Formula; Symmetry; Case; Theory; Remark; Transition level above valence band (+1/0) [eV]
LuYAl2O6; Pmc2_1; substitutional manganese impurity at the yttrium site; ML-DD-RSH-CAM; further charges may be stable; 1.81
BaSr(TeO3)2; P21; Cl on O's site; ML-r2SCAN+rVV10 with HSE06 band edges; further charges may be stable; 2.66
RbDyO2; R-3m; substitutional bromine impurity at the oxygen site; ML-r2SCAN with HSE06 band edges; "further charges may be stable; 4f levels left out"; 5.02
aluminum(III) oxide; C2/m; substitutional magnesium impurity at the aluminum site; ML-r2SCAN with HSE06 band edges; further charges may be stable; 0.32
Ca2MgAs2; Cmc2_1; substitutional titanium impurity at the calcium site; ML-HSE; further charges may be stable; 0.88
ordered Hg0.25Cd0.75S; P-43m; substitutional indium impurity at the cadmium site; ML-HSE; further charges may be stable; 1.65
Ca4Bi2O; I4/mmm; Cr on Bi's site; ML-r2SCAN+rVV10 with HSE06 band edges; further charges may be stable; 0.19
TiSn2O4; P4_2/mbc; substitutional bismuth impurity at the tin site; ML-DD-RSH-CAM; further charges may be stable; 1.66
Li8P2Se; Immm; substitutional bromine impurity at the selenium site; ML-DD-RSH-CAM; further charges may be stable; 2.34
InSiTe3; P-31m; substitutional antimony impurity at the tellurium site; ML-r2SCAN+rVV10 with HSE06 band edges; further charges may be stable; 0.24
MgSe2; Pa-3; substitutional fluorine impurity at the selenium site; ML-HSE; further charges may be stable; 0.27
Mo2Se3O; P3m1; C on O's site; ML-r2SCAN+rVV10 with HSE06 band edges; further charges may be stable; 0.17